Surrogate-model predictions

HfO2 [Pca21], Re migration by the interstitial mechanism, polar orthorhombic, charge +3 by ML-predicted DFT-HSE06 => migration barrier 2.82 eV
alpha-quartz silicon(IV) oxide, complex of silicon-site gallium and silicon-site lithium by ML-DFT-HSE06 (remark: shallow levels aren't counted) => ε(-/2-) − Ev 3.36 eV
4H-SiC [P63mc], Sc on C's site next to interstitial F by ML-DFT-HSE06 => complex binding energy (positive means attraction) for Sc_C^{0} + F_i^{-} ⇌ (Sc_C–F_i)^{-} 1.25 eV
c-elemental silicon, complex of an iron interstitial defect and an iron interstitial defect by ML-predicted DFT-HSE06 (remark: shallow levels aren't counted) => Ec − ε(+/0) 0.41 eV